Surrogate-model predictions

Im-3m Ta(110) on Pnma Ni2Si(100); estimated r²SCAN+rVV10; work of separation 4.5 J/m²
orthorhombic AuSn4 (010)/orthorhombic RbO (011); estimated r²SCAN+rVV10 (remark: this method failed a lab check: work of separation); work of separation 0.38 J/m²
Ti2N (111)–CuPd (110) interface; estimated r²SCAN+rVV10 (remark: this method has passed no lab check, and failed one on pairs that react); work of separation 3.31 J/m²
cubic BN (110)/tetragonal Ca4As2O (103); estimated r²SCAN+rVV10; work of separation 0.88 J/m²
W (110) (Im-3m)/cubic TbZn (110); estimated r²SCAN+rVV10; work of separation 3.64 J/m²
hexagonal TaB2 (0001)/cubic Ag (111); estimated r²SCAN+rVV10; work of separation 3.3 J/m²
Fm-3m CoO(100) on Fm-3m LiI(100); estimated r²SCAN+rVV10; work of separation 0.39 J/m²
Pm-3m CsAu(110) on F-43m ScNiBi(110); estimated r²SCAN+rVV10; work of separation 1.22 J/m²
Fm-3m TaC(100) on Pm-3m YbIn(111); estimated r²SCAN+rVV10; work of separation 1.81 J/m²
cubic ZrC (100)/hexagonal CoSn (10-10); estimated r²SCAN+rVV10; work of separation 2.37 J/m²
HfGeO4 (001)–Sr (111) interface; estimated r²SCAN+rVV10 (remark: this method failed a lab check: a work of adhesion's change between two substrates); work of separation 2.33 J/m²
trigonal TiSe2 (0001)/cubic Cr3Si (111); estimated r²SCAN+rVV10; work of separation 2.4 J/m²
C2/c CaAl4O7(100) on Fm-3m Be2C(111); estimated r²SCAN+rVV10; work of separation 0.94 J/m²
cubic LaRu2 (110)/hexagonal Zr5Si3 (10-10); estimated r²SCAN+rVV10; work of separation 4.74 J/m²
orthorhombic Ir2Si (100)/cubic HoS (100); estimated r²SCAN+rVV10; work of separation 2.95 J/m²
cubic Ir (111)/monoclinic In2Ge2O7 (010); estimated r²SCAN+rVV10 (remark: this method failed a lab check: work of separation); work of separation 1.72 J/m²
cubic La2Hf2O7 (110)/cubic Mg2Si (110); estimated r²SCAN+rVV10; work of separation 0.84 J/m²
orthorhombic NiB (010)/monoclinic HfSe3 (001); estimated r²SCAN+rVV10 (remark: this method failed a lab check: work of separation); work of separation 0.75 J/m²
cubic Co2MnGa (100)/rhombohedral LaCuO3 (01-12); estimated r²SCAN+rVV10; work of separation 5.26 J/m²
Pnnm CaBr2(110) on F-43m BN(110); estimated r²SCAN+rVV10; work of separation 0.25 J/m²
cubic Mo3Si (111)/cubic Pt (111); estimated r²SCAN+rVV10; work of separation 4.93 J/m²
hexagonal NbN (10-10)/cubic NiAl (110); estimated r²SCAN+rVV10; work of separation 2.31 J/m²
tetragonal MoB (001)/hexagonal WB2 (0001); estimated r²SCAN+rVV10; work of separation 5.99 J/m²
WC-terminated W2C (110)–Zr (0001) interface; estimated r²SCAN+rVV10 (remark: this method has passed no lab check, and failed one on pairs that react); work of separation 5.21 J/m²
P63/mmc MoS2(0001) on P-3m1 ZrS2(0001); estimated r²SCAN+rVV10; work of separation 0.29 J/m²
C2/m Ni3Sn4(100) on Pm-3m ZrRh3(110); estimated r²SCAN+rVV10; work of separation 3.52 J/m²
P-6m2 MoC(10-11) on P4/nmm ThOTe(001); estimated r²SCAN+rVV10 (remark: this method failed a lab check: work of separation); work of separation 0.97 J/m²
Fm-3m Cu(111) on Fd-3m Ag2MoO4(111); estimated r²SCAN+rVV10 (remark: this method failed a lab check: work of separation); work of separation 1.19 J/m²
rhombohedral Ni3S2 (10-11)/tetragonal BaTiO3 (110); estimated r²SCAN+rVV10 (remark: this method failed a lab check: work of separation); work of separation 1.1 J/m²
TiO2 (110) (P4_2/mnm)/cubic SrZrO3 (110); estimated r²SCAN+rVV10; work of separation 1.1 J/m²
cubic HfPdSn (100)/cubic Xe (100); estimated r²SCAN+rVV10; work of separation 0.33 J/m²
Fm-3m Co2FeAl(111) on Cmcm Fe3Al2Si4(021); estimated r²SCAN+rVV10; work of separation 4.42 J/m²